Estimates for ideal, clean interfaces

{"compound": "MoSi2-type OsAl2(110) deposited on cubic Ge(100)", "method": "ML-predicted r²SCAN+rVV10", "work of separation W_sep [J/m²]": 2.5}
{"compound": "P63/mmc Ti(10-10) on Cmcm ScGe(010)", "method": "ML-predicted r²SCAN+rVV10", "work of separation W_sep [J/m²]": 2.9}